Estimated by a model fitted to DFT

film of tetragonal tellurium dioxide (100) on monoclinic scandium tantalate (010) by ML-estimated r2SCAN+rVV10 -> W_sep 0.7 J/m²